At the ML-r²SCAN+D3 level, amorphous Se22Sb31S47 (remark: a learned potential made the glass) shows an energy of formation of -0.13 eV atom⁻¹.
According to ML-r2SCAN meta-GGA, amorphous Si66Ta29Al5 oxynitride with 31% N (remark: a learned potential made the glass) has an energy of formation of -2.24 eV atom⁻¹.
At the ML-r²SCAN+D3 level, amorphous S$_{0.59}$As$_{0.34}$Si$_{0.07}$ (remark: a learned potential made the glass) shows an energy of formation of -0.19 eV atom⁻¹.
At the ML-r2SCAN meta-GGA level, amorphous Si$_{0.46}$Sr$_{0.29}$La$_{0.25}$O$_{1.59}$ (remark: a learned potential made the glass) shows an energy of formation of -3.29 eV atom⁻¹.
At the ML-r2SCAN meta-GGA level, amorphous S49Si32La19 oxide (remark: a learned potential made the glass) shows an energy of formation of -2.69 eV atom⁻¹.
According to ML-r²SCAN+D3, amorphous As–Te–S (22 at.% As, 34 at.% Te and 44 at.% S) (remark: a learned potential made the glass) has an energy of formation of 0.02 eV atom⁻¹.
According to ML-r2SCAN meta-GGA, amorphous Si$_{0.67}$Mg$_{0.3}$Ti$_{0.03}$O$_{1.7}$ (remark: a learned potential made the glass) has an energy of formation of -2.91 eV atom⁻¹.
At the ML-r²SCAN+D3 level, amorphous Se$_{0.54}$Te$_{0.28}$Ge$_{0.11}$As$_{0.07}$ (remark: a learned potential made the glass) shows an energy of formation of -0.02 eV atom⁻¹.